crystal; space group; theory; coefficient α of the SOC-induced valence-band spin splitting [eV Å]
TaLi₃O₄; No. 15; ML-r2SCAN + SOC; 0.0000